Estimates for ideal, clean interfaces

crystal	method	W_sep [J m⁻²]
orthorhombic Ba2PdF6(100) deposited on tetragonal Ba3TiS5(001)	ML-predicted r2SCAN+rVV10	1.16
orthorhombic Sb2Se3(100) deposited on tetragonal ThOS(001)	ML-predicted r2SCAN+rVV10	0.39